Estimated by a model fitted to DFT

ML-estimated r2SCAN+rVV10 run on ZrRu(100) [Pm-3m]/Cr(110) [Im-3m] finished: work of separation = 4.8 J/m²
ML-estimated r2SCAN+rVV10 run on PdGe(111) [Pnma]/MgAg(110) [Pm-3m] finished: work of separation = 2.2 J/m²
ML-estimated r2SCAN+rVV10 run on TaB(111) [Cmcm]/Ru7B3(10-10) [P6_3mc] finished: work of separation = 5.3 J/m²
ML-estimated r2SCAN+rVV10 run on Ti5Si3(10-10) [P6_3/mcm]/MoGe2(100) [Pnma] finished: work of separation = 3.8 J/m²
ML-estimated r2SCAN+rVV10 run on ScAs(100) [Fm-3m]/MoSe2(0001) [P6_3/mmc] (remark: this method failed a lab check: work of separation) finished: work of separation = 0.4 J/m²
ML-estimated r2SCAN+rVV10 run on YVO4(100)/Sr(001) interface (remark: this method failed a lab check: a work of adhesion's change between two substrates) finished: work of separation = 1.1 J/m²
ML-estimated r2SCAN+rVV10 run on ZrRu(100) [Pm-3m]/NiAs(10-11) [P6_3/mmc] finished: work of separation = 3.8 J/m²
ML-estimated r2SCAN+rVV10 run on P6/mmm ThNi2(0001) on P21/c MoO2(010) finished: work of separation = 2.6 J/m²